Surrogate-model predictions

| formula | theory | remark | work of separation [J/m²] |
|---|---|---|---|
| tetragonal dicobalt boride (101) on an orthorhombic FeAl6(001) substrate | ML-predicted r2SCAN+rVV10 | - | 4.2 |
| titanium disilicide (111) [Fddd] on a cubic YZn(110) substrate | ML-predicted r2SCAN+rVV10 | - | 2.6 |
| hexagonal strontium(10-11) on a hexagonal cobalt(10-10) substrate | ML-predicted r2SCAN+rVV10 | - | 2.5 |
| monoclinic molybdenum dioxide (100) on a fcc platinum(100) substrate | ML-predicted r2SCAN+rVV10 | - | 2.1 |
| chromium(110)/Mo-ended dimolybdenum boride (001) (CuAl2 type) interface | ML-predicted r2SCAN+rVV10 | this method has passed no lab check, and failed one on pairs that react | 5 |
| potassium(110)/yttrium disilicate (110) (thortveitite type) interface | ML-predicted r2SCAN+rVV10 | this method failed a lab check: a work of adhesion's change between two substrates | 0.5 |
| L12 ThRh3(111) on a tetragonal copper dialuminide (110) substrate | ML-predicted r2SCAN+rVV10 | - | 3.8 |
| osmium(0001)/lanthanum hexaboride (111) (calcium hexaboride type) interface | ML-predicted r2SCAN+rVV10 | this method has passed no lab check, and failed one on pairs that react | 3.2 |
| tetragonal titanium aluminide (110) on a monoclinic zirconium tritelluride (001) substrate | ML-predicted r2SCAN+rVV10 | - | 1.6 |
| tetragonal Ta2Ni(101) on a rhombohedral sodium lutetium sulfide (10-14) substrate | ML-predicted r2SCAN+rVV10 | this method failed a lab check: work of separation | 1.6 |
| tetragonal CoPt(101) on a rock-salt neodymium monosulfide (100) substrate | ML-predicted r2SCAN+rVV10 | - | 2.1 |
| cubic TiRu(110) on an orthorhombic copper germanium telluride (121) substrate | ML-predicted r2SCAN+rVV10 | - | 2.5 |
| rhombohedral RbPrSe2(10-11) on a rhombohedral aluminum fluoride (11-20) substrate | ML-predicted r2SCAN+rVV10 | - | 0.7 |
| lithium(110)/titanium monosilicide (110) (FeB type) interface | ML-predicted r2SCAN+rVV10 | this method has passed no lab check, and failed one on pairs that react | 1.8 |
| cubic LaRu2(110) on a cubic HfW2(100) substrate | ML-predicted r2SCAN+rVV10 | - | 4.8 |
| cubic Co2MnSi(110) on an α-Ti3SiC2(0001) substrate | ML-predicted r2SCAN+rVV10 | - | 4.6 |